Machine-learning estimates for possibly hypothetical materials (not first-principles results)

Task: estimate the ML-r2SCAN result for monoclinic K4ErTm3B4Te2O20 (P21/c).
Answer: hole eff. mass 17.1 m₀

Task: estimate the ML-r2SCAN result for trigonal Li26AgBi9 (P31m).
Answer: κL (avg., isotopically pure, 300 K, r2SCAN-BTE) 1.34 W/m-K

Q: What does ML-RPBE give for the (105) surface of Rb2BaBi2O7 (I4/mmm)?
A: The Ead of H using RPBE is -1.92 eV.

Task: estimate the ML-r²SCAN with hybrid band edges, after melting in r²SCAN result for amorphous Si0.9Al0.1O1.95 on Si (remark: this method failed a lab check).
Answer: electron barrier height 3.00 eV